C32H32N2O3 (C2, monoclinic)
functional: ML-r2SCAN meta-GGA
remark: without LO-TO splitting
ω_max(Γ): 3190 1/cm